Neural-network predictions for real and hypothetical materials

| compound | method | remark | predicted Tauc-plot optical bandgap [eV] |
|---|---|---|---|
| amorphous Si0.75Y0.25O0.997N0.585 | ML-r2SCAN with HSE06's shift | a learned potential made the glass; this method failed a lab check | 4.91 |
| amorphous 68ZnO–25SnO2–7WO3 (mol%) | ML-r2SCAN with HSE06's shift | a learned potential made the glass; this method failed a lab check | 2.71 |
| amorphous Si10S67Te23 | ML-r2SCAN with HSE06's shift | a learned potential made the glass; this method failed a lab check | 1.17 |
| amorphous Ta60Ni36Al4 oxide | ML-r2SCAN with HSE06's shift | a learned potential made the glass; this method failed a lab check | 4.59 |
| amorphous Ti95Hf5 oxynitride with 33% N | ML-r2SCAN with HSE06's shift | a learned potential made the glass; this method failed a lab check | 3.07 |
| amorphous As43Sb24S14Te19 | ML-r2SCAN with HSE06's shift | a learned potential made the glass; this method failed a lab check | 0.64 |
| amorphous Sb17Se70S13 | ML-r2SCAN with HSE06's shift | a learned potential made the glass; this method failed a lab check | 1.31 |
| amorphous 49.7SiO2–39.8TiO2–10.5Al2O3 (mol%) | ML-r2SCAN with HSE06's shift | a learned potential made the glass; this method failed a lab check | 4.50 |